* Al0.375Ga0.625As0.875Sb0.125/AlAs0.75P0.25 on Si0.125Ge0.875(001): ML-HSE06 with spin–orbit coupling (remark: this method failed a lab check) hole barrier from the first layer into the second 0.71 eV
* double-layer YTe2Se: ML-r2SCAN+rVV10 (remark: this method failed a lab check) work of separation 0.387 J/m²
* monolayer antimonene on Os(0001): ML-r2SCAN+rVV10 unrelaxed work of separation 1.84 J/m²
* Fr2Lu9O6F19 (P21), O on F's site: ML-HSE06 (remark: further charges may be stable) transition level above valence band (0/-1) 1.55 eV
* PrOI(001) (P4/nmm)/GaBO3(10-11) (R-3c): ML-r2SCAN+rVV10 with HSE06 band edges (remark: 4f levels left out) valence offset (film less substrate) 2.07 eV
* KSi2P3 (Cmc21, orthorhombic), temperature: 300: ML-r2SCAN mean lattice thermal conductivity with one isotope of each element at 300 K by the Boltzmann equation in r2SCAN 4.0 W/(m K)
* C12H6N4O2S (P-1, triclinic), (110) facet: ML-r2SCAN+rVV10 ionization potential 5.80 eV
* Y8Ge7N14 (Pc, monoclinic): ML-r2SCAN bulk modulus 142 GPa